1. La3Mg3PtAl2 in P-62m: ML-r2SCAN lowest volume plasmon energy E_p 12 eV
2. Ti₂LaSb₆O₃Br₁₅ in P3̄1c: ML-r2SCAN+rVV10 shifted to the HSE06 gap α at 589 nm (direct transitions only) 0 per μm
3. ZnFeP4O12 in C2/c, at 300 K: ML-r2SCAN+U wavenumber below which vibrational modes carry 90% of the heat current 295 cm-1
4. TiV₃Ge₂C₂ in P3m1: ML-r2SCAN volume magnetization μ_0M 0.04 T
5. Lu₂InWO₆ in C2: ML-r2SCAN+U cell volume per atom 14 A^3/atom
6. Mg₂ZnCdCo₂S₆ in Imm2: ML-r2SCAN+rVV10 modulus of elasticity 66 GPa
7. Sr₂PbCrO₆ in R3̄: ML-r2SCAN+U shifted to the HSE06 gap α at 589 nm (direct transitions only) 1 per μm
8. Sc₂Hf₂O₅S₂ in C2/m: ML-r2SCAN Fröhlich coupling constant α for electrons 2.1